Estimated by a model fitted to DFT

monoclinic TaON(100) on a corundum-type Cr2O3(01-12) substrate by ML-estimated r²SCAN+rVV10 → interfacial work of separation 3.13 J/m^2
cubic RuAl(110) on a tetragonal FeGa3(001) substrate by ML-estimated r²SCAN+rVV10 (remark: this method failed a lab check: work of separation) → interfacial work of separation 3.31 J/m^2
orthorhombic PrScO3(001) on an antifluorite K2Te(110) substrate by ML-estimated r²SCAN+rVV10 → interfacial work of separation 0.7 J/m^2
P63/mmc Tc(0001) on P63/mmc GaS(0001) by ML-estimated r²SCAN+rVV10 (remark: this method failed a lab check: work of separation) → interfacial work of separation 1.13 J/m^2
cubic Laves phase LuIr2(110) on a tetragonal CuInSe2(101) substrate by ML-estimated r²SCAN+rVV10 (remark: this method failed a lab check: work of separation) → interfacial work of separation 2.12 J/m^2
P-6m2 MoP(10-10) on P212121 Ag2SiO3(001) by ML-estimated r²SCAN+rVV10 (remark: this method failed a lab check: work of separation) → interfacial work of separation 1.74 J/m^2
trigonal Ti3O(0001) on a CsCl-type TiRe(110) substrate by ML-estimated r²SCAN+rVV10 → interfacial work of separation 5.1 J/m^2
rutile-type IrO2(101) on a monoclinic Te2O5(10-1) substrate by ML-estimated r²SCAN+rVV10 (remark: this method failed a lab check: work of separation) → interfacial work of separation 2.19 J/m^2
Fm-3m ThN(111) on R-3c NdAlO3(10-11) by ML-estimated r²SCAN+rVV10 (remark: this method failed a lab check: work of separation) → interfacial work of separation 1.82 J/m^2
cubic YP(100) on a face-centered cubic Pt(111) substrate by ML-estimated r²SCAN+rVV10 → interfacial work of separation 2.82 J/m^2
Pm-3m MgAg(100) on P42/mnm ZnSb2O6(100) by ML-estimated r²SCAN+rVV10 (remark: this method failed a lab check: work of separation) → interfacial work of separation 3.14 J/m^2
ε-GaSe(0001) on an orthorhombic Cu2CdGeS4(010) substrate by ML-estimated r²SCAN+rVV10 → interfacial work of separation 0.27 J/m^2
cubic HoTe(100) on a tetragonal BaMoO4(001) substrate by ML-estimated r²SCAN+rVV10 (remark: this method failed a lab check: work of separation) → interfacial work of separation 0.77 J/m^2
orthorhombic ScGe2(021) on a tetragonal Bi2O2Se(103) substrate by ML-estimated r²SCAN+rVV10 (remark: this method failed a lab check: work of separation) → interfacial work of separation 1.24 J/m^2
matlockite-type CaHBr(001) on a cubic ZnSe(110) substrate by ML-estimated r²SCAN+rVV10 → interfacial work of separation 0.25 J/m^2
orthorhombic ZrSi(001) on a cubic CdSe(110) substrate by ML-estimated r²SCAN+rVV10 (remark: this method failed a lab check: work of separation) → interfacial work of separation 1.22 J/m^2
cubic Ir(111) on a tetragonal CuBSe2(103) substrate by ML-estimated r²SCAN+rVV10 (remark: this method failed a lab check: work of separation) → interfacial work of separation 1.76 J/m^2
cubic RuAl(110) on a cubic HfC(100) substrate by ML-estimated r²SCAN+rVV10 → interfacial work of separation 3.11 J/m^2
Fm-3m SrS(100) on I-42d AgAlSe2(101) by ML-estimated r²SCAN+rVV10 → interfacial work of separation 0.59 J/m^2
bct In(101) on a cubic SrTiO3(100) substrate by ML-estimated r²SCAN+rVV10 (remark: this method failed a lab check: work of separation) → interfacial work of separation 0.75 J/m^2
CsCl-type TbMg(110) on a cubic Laves phase MgCu2(100) substrate by ML-estimated r²SCAN+rVV10 → interfacial work of separation 2.37 J/m^2
I4/mmm NbGa3(101) on Pm-3m NdCd(100) by ML-estimated r²SCAN+rVV10 → interfacial work of separation 2.98 J/m^2
rhombohedral perovskite CsGeI3(11-20) on an ilmenite-type CaSnO3(01-12) substrate by ML-estimated r²SCAN+rVV10 → interfacial work of separation 0.54 J/m^2
Cd(0001) on MoO2(−101) (tugarinovite structure) by ML-estimated r²SCAN+rVV10 (remark: this method has passed no lab check, and failed one on pairs that react) → interfacial work of separation 0.63 J/m^2